Surrogate-model predictions

1. monoclinic As2Te3 (001) on trigonal SrZn2P2 (0001): ML-estimated r²SCAN+rVV10 separation work 0.51 J m-2
2. NaTl-type LiGa (111) on tetragonal Bi2O2Se (101): ML-estimated r²SCAN+rVV10 (remark: this method failed a lab check: work of separation) separation work 1.28 J m-2
3. cubic MgAg (110) on β-BeO2H2 (001): ML-estimated r²SCAN+rVV10 (remark: this method failed a lab check: work of separation) separation work 0.67 J m-2
4. Fd-3m HfMo2(110) on F-43m ScNiSb(110): ML-estimated r²SCAN+rVV10 (remark: this method failed a lab check: work of separation) separation work 3.13 J m-2
5. R-3m RbSmS2(0001) on P-3m1 SrMg2N2(0001): ML-estimated r²SCAN+rVV10 separation work 0.21 J m-2
6. cubic TiPtGe (110) on antiperovskite K3OI (110): ML-estimated r²SCAN+rVV10 separation work 1.32 J m-2
7. Fm-3m Al(110) on R-3m CaCN2(11-20): ML-estimated r²SCAN+rVV10 (remark: this method failed a lab check: work of separation) separation work 0.68 J m-2
8. cubic Nb3Pt (110) on cubic Sc4C3 (110): ML-estimated r²SCAN+rVV10 (remark: this method failed a lab check: work of separation) separation work 4.2 J m-2
9. P21/c NdS2(010) on F-43m GaAs(100): ML-estimated r²SCAN+rVV10 separation work 1.13 J m-2
10. perovskite SrBiO3 (10-1) on cubic PbS (110): ML-estimated r²SCAN+rVV10 separation work 0.99 J m-2
11. Fm-3m Au(100) on P42/mnm MgSb2O6(001): ML-estimated r²SCAN+rVV10 (remark: this method failed a lab check: work of separation) separation work 1.37 J m-2
12. cubic Fe4N (111) on fcc Pt (111): ML-estimated r²SCAN+rVV10 separation work 5.68 J m-2
13. β-TeO3 (01-12) on orthorhombic SrCaSn (100): ML-estimated r²SCAN+rVV10 separation work 4.13 J m-2
14. cubic YSb (100) on fcc Ac (110): ML-estimated r²SCAN+rVV10 separation work 1.07 J m-2
15. CaCu5-type ThIr5 (0001) on monoclinic Nb6C5 (11-1): ML-estimated r²SCAN+rVV10 separation work 4.71 J m-2
16. Pnma Ir2Si(001) on P63/mmc Be(0001): ML-estimated r²SCAN+rVV10 separation work 3.79 J m-2